ML-r2SCAN with HSE06 band edges predicts that Ti on Hf's site in Hf3O3N2 in Cm (remark: further charges may be stable) has a (0/-1) defect level above the top of the valence band of 3.27 eV.
ML-r2SCAN gives CoNi2Al4 in P4/mmm a modulus of elasticity in shear of 92 GPa.